Machine-learning estimates, not calculations

| Formula | Functional | Remark | Result |
|---|---|---|---|
| CoAl(110) on AlN(10−10) (wurtzite structure) | ML-r2SCAN+rVV10 | this method failed its lab check | interface separation energy 2.32 J m-2 |
| Mo (111)/ThCu2P2 (10-11) junction | ML-r2SCAN+rVV10 | this method failed a lab check: work of separation | work of separation per unit area 2.84 J m-2 |
| Zr3Al3C5 (0001)/KZnF3 (100) junction | ML-r2SCAN+rVV10 | this method failed a lab check: work of separation | work of separation per unit area 2.05 J m-2 |
| Fe (110)/Th (111) junction | ML-r2SCAN+rVV10 | - | work of separation per unit area 3.81 J m-2 |